# Learned estimates of DFT results for possibly hypothetical materials

According to ML-DD-r2SCANH with spin-orbit coupling, mercury(II) orthoborate (Hg3(BO3)2) (Pnnm) has a predicted Eg of 3.93 eV.